These calculated values have been blurred a little, so none is exact

* gallium mononitride, Zn(Ga)-Sc(Ga) complex: approximate HSE06 hybrid DFT (-1/0) defect level above the top of the valence band -0.1 eV
* zinc blende carborundum, Va(Si)-N(C) complex: approximate HSE06 hybrid DFT (0/+1) defect level above the top of the valence band -0.24 eV
* monoclinic zirconium(IV) oxide, Nb(Zr)-La(Zr) complex: approximate HSE06 hybrid DFT (-2/-1) defect level above the top of the valence band 4.64 eV
* HfO2 (Pca21), Sr on Hf's site: approximate HSE06 hybrid DFT (-2/0) defect level above the top of the valence band 0.97 eV
* ordered Hf0.5Zr0.5O2 (Pc, No. 7), Ga(Hf)-C(O) complex, an ordered alloy: approximate HSE06 hybrid DFT (+1/+3) defect level above the top of the valence band 2.75 eV
* hafnon (hafnium(IV) silicate), H(i)-F(O) complex: approximate HSE06 hybrid DFT (remark: the host may rearrange around F_O–H_i(-2)) (-2/0) defect level above the top of the valence band 6.21 eV
* aluminium nitride, Hf(Al)-Hf(Al) complex: approximate HSE06 hybrid DFT (0/+1) defect level above the top of the valence band 3.98 eV
* indium gallium zinc oxide (P2/m, No. 10), Va(Zn)-Va(O) complex, an ordered alloy: approximate HSE06 hybrid DFT (0/+1) defect level above the top of the valence band 0.18 eV
* monoclinic gallium sesquioxide, Li(Ga)-F(O) complex: approximate HSE06 hybrid DFT (0/+1) defect level above the top of the valence band 0.79 eV
* C-type yttrium sesquioxide, Va(Y)-N(O) complex: approximate HSE06 hybrid DFT (+2/+4) defect level above the top of the valence band 0.85 eV
* disilicon dinitride oxide (Cmc21, No. 36), H(i)-C(N) complex: approximate HSE06 hybrid DFT (remark: C_N–H_i(-2) is lower with its parts further apart) (-2/0) defect level above the top of the valence band 5.66 eV
* diamond cubic Si (Fd-3m), Zn on Si's site next to Zn on Si's site: approximate HSE06 hybrid DFT (0/+1) defect level above the top of the valence band -0.26 eV
* α-Al2O3 (R-3c), Si on Al's site next to Ti on Al's site: approximate HSE06 hybrid DFT (-2/-1) defect level above the top of the valence band 7.56 eV
* α-quartz silicon(IV) oxide (P3221, No. 154), As(Si)-As(Si) complex: approximate HSE06 hybrid DFT (remark: the host may rearrange around As_Si–As_Si(0); the host may rearrange around As_Si–As_Si(-2)) (-2/0) defect level above the top of the valence band 5.14 eV